Estimates, from a fitted model

For each compound: ML-estimated formation energy [eV/atom]; ML-estimated Young modulus [GPa]; ML-estimated thermal conductivity k [W/(m K)]; ML-estimated T_m [K]; ML-estimated bulk modulus [GPa]
NbAl0.78Ni1.22: -0.41 222 12.0 1700 190
CrN2Sc: -1.5 388 12.1 2500 230
Ru3Sn (P6_3/mmc, no. 194): 0.00 228 19.9 1900 230
Cd2Co3Ga4O26P6: -2.2 128 2.46 1400 100
HErF4: -3.5 78 3.54 810 73
Tl0.08Fe0.92N0.91: -0.15 163 16.4 1400 160
Sn2Si: 0.03 77 13.3 750 59
Br2O2Zn: -0.67 31.6 1.48 600 23
CdS0.95Se0.05 (F-43m, no. 216): -0.77 48.3 7.6 1600 61
CoF6Mn (P-1, no. 2): -2.4 67 2.78 900 25
Cl24Cs8Mg2Nd3Rb3: -2.4 24.7 0.495 1000 20
Tb2Ce2S2O5: -3.5 144 3.72 2300 120
Fm-3m Mg2C: -0.06 198 20.4 1800 100
EuGaH5: -0.31 44.5 2.59 630 24
GaPd3: -0.51 162 38.7 1500 170
Cs3Tm2Br9: -2.2 20.8 0.51 1100 15
Ca0.3Y0.06F2.7: -1.6 17.2 1.47 320 12
FePdTi2: -0.41 146 16.1 1500 160
BaBr2O8Si: -1.2 67 1.63 850 44
OYb2: -2.1 85 2.44 1700 62
rock-salt CCe: -0.48 112 11.7 2200 90
EuPr2O4: -3.6 134 2.18 2200 110
CsAlI4: -1.2 10.8 0.439 640 9
Al3BrF20KRb5: -3.1 40.8 1.17 840 30
Cr4O19Sr7 (C2/m, no. 12): -2.6 77 1.98 1600 67
NaGaF4: -3.0 59 3.68 960 51
O7Pt2Tb2: -2.2 231 5.5 2000 210
Bi3ClS8: -0.33 46.4 1.07 890 35
Co3Li24Rb2: 0.06 12.1 26.4 490 13
HNZn: -0.26 80 10.7 980 56
Au2Si: -0.05 88 26.5 990 130
AlN2Na3: -0.61 91 4.16 1200 65